Predictions of a model fitted to DFT for known or invented materials (not calculations)

| Formula | Symmetry | Method | low-frequency dielectric constant |
|---|---|---|---|
| orthorhombic GaInCa3O6 | Pmc21, orthorhombic | ML-r2SCAN and PBEsol+U | 14.4 |
| LuScSn2O7 | P2 | ML-r2SCAN | 14.7 |
| monoclinic NbAsS4 | P21/m, monoclinic | ML-r2SCAN and r2SCAN+rVV10 | 17.7 |
| orthorhombic tin tetraborate (SnB4O7) | Pmn21, orthorhombic | ML-r2SCAN | 18.5 |
| tetragonal WZnNF5 | P4, tetragonal | ML-r2SCANh | 6.8 |
| rhombohedral ZnGeSiO5 | R3m, rhombohedral | ML-r2SCAN0 | 8.8 |
| orthorhombic SnAg2CaSeS3 | Pmn21, orthorhombic | ML-r2SCAN and PBEsol+U | 10.0 |
| NdBiSnO6 | P-31c | ML-r2SCAN | 14.3 |
| Rb2TeSe3 | P213 | ML-r2SCAN and r2SCAN+rVV10 | 7.1 |
| orthorhombic LiSbSiO5 | Pmm2, orthorhombic | ML-r2SCAN | 8.0 |
| Y2RuO5 | P21/c | ML-r2SCAN | 21.2 |
| rhombohedral Ba7PtB6O18 | R-3, rhombohedral | ML-r2SCAN+U and HSE06 | 10.7 |
| tetragonal Ti3Al2Mn3O12 | P4/nmm, tetragonal | ML-r2SCAN+U, with HSE06's ε∞ | 23.6 |
| orthorhombic WRh2Sc3Tm3O15 | Cmcm, orthorhombic | ML-r2SCAN | 26.3 |
| monoclinic NiCr3K2Br2F8 | C2/c, monoclinic | ML-r2SCAN+U and HSE06 | 7.1 |
| tetragonal Sr3TeO5 | P4/ncc, tetragonal | ML-r2SCAN | 14.8 |